hexagonal terbium(0001)/orthorhombic dicobalt silicide (001) was studied in ML-r²SCAN+rVV10 (remark: this method failed a lab check), where its interface separation energy equals 3.85 J/m². Within ML-r²SCAN+rVV10, cubic cobalt monosilicide (111)/cubic germanium telluride (100) (remark: this method failed a lab check) is found to have an interface separation energy of 2.12 J/m². Within ML-r²SCAN+rVV10, tetragonal lead titanate (100)/orthorhombic BaB2Se6(001) (remark: this method failed a lab check) is found to have an interface separation energy of 0.39 J/m². tetragonal magnesium germanium phosphide (110)/orthorhombic BaCu2S2(100) was studied in ML-r²SCAN+rVV10 (remark: this method failed a lab check), where its interface separation energy equals 1.33 J/m². tetragonal silver gallium telluride (101)/cubic titanium nitride (100) was studied in ML-r²SCAN+rVV10 (remark: this method failed a lab check), where its interface separation energy equals 0.72 J/m². Within ML-r²SCAN+rVV10, cubic indium arsenide (110)/cubic beryllium carbide (111) (remark: this method failed a lab check) is found to have an interface separation energy of 0.43 J/m². cubic calcium oxide (100)/orthorhombic barium titanate (100) was studied in ML-r²SCAN+rVV10 (remark: this method failed a lab check), where its interface separation energy equals 1.32 J/m². Within ML-r²SCAN+rVV10, cubic MgCu2(110)/orthorhombic cesium sulfide (100) (remark: this method failed a lab check) is found to have an interface separation energy of 0.61 J/m². R-3m RbSmSe2(0001) on I4/m Ga2Te5(121), fit 2 was studied in ML-r²SCAN+rVV10 (remark: this method failed a lab check), where its interface separation energy equals 0.28 J/m². rhombohedral yttrium oxyfluoride (0001)/cubic beryllium telluride (110) was studied in ML-r²SCAN+rVV10 (remark: this method failed a lab check), where its interface separation energy equals 0.60 J/m². Within ML-r²SCAN+rVV10, cubic lead sulfide (100)/cubic tin telluride (100) (remark: this method failed a lab check) is found to have an interface separation energy of 0.53 J/m². P-3m1 CaZn2As2(0001) on Fd-3m Si(100) was studied in ML-r²SCAN+rVV10 (remark: this method failed a lab check), where its interface separation energy equals 1.37 J/m². Within ML-r²SCAN+rVV10, monoclinic yttrium oxyorthogermanate (20-1)/cubic zinc selenide (110) (remark: this method failed a lab check) is found to have an interface separation energy of 0.75 J/m². cubic MgSe2(100)/cubic carbon(100) was studied in ML-r²SCAN+rVV10 (remark: this method failed a lab check), where its interface separation energy equals 1.47 J/m². Within ML-r²SCAN+rVV10, tetragonal mercuric iodide (001)/cubic copper(111), fit 4 (remark: this method failed a lab check) is found to have an interface separation energy of 0.87 J/m². Fm-3m Al(100) on P6/mmm YSi2(10-11) was studied in ML-r²SCAN+rVV10 (remark: this method failed a lab check), where its interface separation energy equals 1.59 J/m². Within ML-r²SCAN+rVV10, cubic niobium nitride (100)/orthorhombic beryllium silicon nitride (010) (remark: this method failed a lab check) is found to have an interface separation energy of 1.99 J/m². cubic sodium telluride (111)/cubic cadmium fluoride (111) was studied in ML-r²SCAN+rVV10 (remark: this method failed a lab check), where its interface separation energy equals 0.52 J/m². P-31c Ti3O(0001) on Pm-3n Mo3Si(110) was studied in ML-r²SCAN+rVV10 (remark: this method failed a lab check), where its interface separation energy equals 5.12 J/m². monoclinic Ba3As14(011)/cubic indium phosphide (111)B was studied in ML-r²SCAN+rVV10 (remark: this method failed a lab check), where its interface separation energy equals 0.59 J/m². orthorhombic Ca3SiO(100)/cubic zinc sulfide (100) was studied in ML-r²SCAN+rVV10 (remark: this method failed a lab check), where its interface separation energy equals 1.68 J/m². Within ML-r²SCAN+rVV10, tetragonal Ir3Si(001)/cubic rubidium hexachloroplatinate (111), fit 3 (remark: this method failed a lab check) is found to have an interface separation energy of 0.85 J/m². P-3m1 ZrS2(0001) on Fm-3m Li2O(111), fit 2 was studied in ML-r²SCAN+rVV10 (remark: this method failed a lab check), where its interface separation energy equals 0.34 J/m². Within ML-r²SCAN+rVV10, R-3m B6P(10-11) on Fm-3m RbCl(100) (remark: this method failed a lab check) is found to have an interface separation energy of 0.28 J/m².